# Properties predicted by machine learning for known or invented materials (not first-principles results)

Calculations on Sr3Cd3Se4S4 in Fd-3m with ML-r2SCAN yield an ω_max of 330 cm^-1. Calculations on Hf4BCSN in P3m1 with ML-r2SCAN yield a vt of 3.49 km/s. Calculations on RuZn2Ti in P63/mmc with ML-r2SCAN yield a C_abs/V of a small sphere in water (700–1350 nm) of 5.58 μm²/μm³. With ML-r2SCAN, we obtain for triclinic Cu7Pt4 in P-1 an imaginary dielectric function ε2 (interband only) at 1.5 eV of 28.9. Calculations on orthorhombic AgCdS6Tl2Y in Pnma with ML-r2SCAN + spin-orbit coupling yield a CB spin splitting of 0.0 meV. With ML-r2SCAN+rVV10, we obtain for Ba2IrP in Amm2 a C_abs/V of a small sphere in water (400–700 nm) of 14.4 μm²/μm³. Calculations on Mg3AsN in R-3c with ML-r2SCAN + spin-orbit coupling yield a SOC-corrected r2SCAN band gap of 1.82 eV. Calculations on trigonal AsGaGeSe in P3m1 with ML-r2SCAN+rVV10 yield an ab-plane hole mass of 1.25 m0.